Machine-learning estimates, not calculations

| Formula | Method | Interfacial work of separation [J/m²] |
|---|---|---|
| orthorhombic LaGaO3(001)/hexagonal ZnO(11-20) | surrogate r²SCAN+rVV10 | 1.46 |